{"compound": "MoN/InAlAs₂ (110) interface", "method": "ML-r²SCAN", "interface energy [J m-2]": -2.5}
{"compound": "AuAl₂/Ga₂AsP (110) interface", "method": "ML-r²SCAN", "interface energy [J m-2]": 0.9}
{"compound": "LaSn₃/4H-SiC (000-1) interface", "method": "ML-r²SCAN", "interface energy [J m-2]": 1.4}
{"compound": "Er on ZnO(0001)", "method": "ML-r²SCAN", "interface energy [J m-2]": -7.1}